Rough figures, taken from calculations and perturbed at random

| formula | symmetry | system | method | remark | result |
|---|---|---|---|---|---|
| β-Ga2O3 | #12 | Hf-N pair (Hf(Ga)–N(O)) | approximate DFT-HSE06 | - | pair binding energy for (Hf(Ga)–N(O))^{•••} formed from Hf(Ga)^{•} + N(O)^{••} (positive = bound) -0.89 eV |
| zinc-blende GaAs | - | Mn hopping between interstitial positions, +2 charge state, unpaired electrons: 5 | approximate DFT-r2SCAN | - | E_m (3D) 0.46 eV |
| 2H-WSe2 | - | N-vacancy pair (N(Se)–V(Se)) | approximate DFT-HSE06 | - | E(0/-) - E_VBM 0.96 eV |
| 4H-SiC | P63mc | vacancy of Si next to a vacancy of Si | approximate DFT-HSE06 | v_Si–v_Si(0) can rearrange into a lower defect; v_Si–v_Si(-1) can rearrange into a lower defect; the host may rearrange around v_Si–v_Si(-1) | E(0/-) - E_VBM 2.16 eV |
| hexagonal GaN | - | F-In pair (F(N)–In(Ga)) | approximate DFT-HSE06 | - | pair binding energy for neutral defects (positive = bound) 0.93 eV |
| SiO2 | P3221 | Pt migration by the interstitial mechanism, α-quartz, charge +2 | approximate DFT-r2SCAN | - | barrier to migration in the [0 0 1] direction 0.63 eV |
| monoclinic ZrHfO4 | #7 | La-Ti pair (La(Zr)–Ti(Hf)), ordered alloy | approximate DFT-HSE06 | - | pair binding energy for (La(Zr)–Ti(Hf))′′ formed from La(Zr)′ + Ti(Hf)′ (positive = bound) 0.74 eV |
| SnO2 | P42/mnm | S migration by the interstitial mechanism, rutile, charge +2 | approximate DFT-HSE06 | - | barrier to migration in the [0 0 1] direction 1.42 eV |
| diamond-cubic Si | - | Fe hopping between interstitial positions, neutral, unpaired electrons: 2 | approximate DFT-HSE06 | - | E_m (3D) 0.58 eV |
| alpha-quartz GeO2 | - | Al-vacancy pair (Al(Ge)–V(O)) | approximate DFT-HSE06 | - | pair binding energy for (Al(Ge)–V(O))^{•} formed from Al(Ge)′ + V(O)^{••} (positive = bound) 1.23 eV |
| α-Al2O3 | - | Ge-Zn pair (Ge(Al)–Zn(Al)) | approximate DFT-HSE06 | - | pair binding energy for (Ge(Al)–Zn(Al))^{×} formed from Ge(Al)^{•} + Zn(Al)′ (positive = bound) 0.72 eV |
| diamond (C) | - | N-Si pair (N(C)–Si(C)) | approximate DFT-HSE06 | - | E(0/-) - E_VBM 4.19 eV |
| monoclinic ZrO2 | #14 | F-N pair (F(O)–N(O)) | approximate DFT-HSE06 | F_O–N_O(+6) may not be converged | pair binding energy for (F(O)–N(O))^{••••••} formed from F(O)^{•} + N(O)^{•••••} (positive = bound) -0.62 eV |
| wurtzite ZnO | - | Al-Li pair (Al(Zn)–Li(Zn)) | approximate DFT-HSE06 | a level of Li_Zn(0) may be missing; Li_Zn probably holds its hole too weakly here | pair binding energy for Fermi level at the valence band maximum (positive = bound) 0.24 eV |
| bixbyite In2O3 | #206 | Ge-Sn pair (Ge(In)–Sn(In)) | approximate DFT-HSE06 | - | pair binding energy for (Ge(In)–Sn(In))^{••} formed from Ge(In)^{•} + Sn(In)^{•} (positive = bound) -0.38 eV |
| monoclinic ZnGaInO4 | #10 | Ga-N pair (Ga(Zn)–N(O)), ordered alloy | approximate DFT-HSE06 | - | pair binding energy for (Ga(Zn)–N(O))^{×} formed from Ga(Zn)^{•} + N(O)′ (positive = bound) 0.93 eV |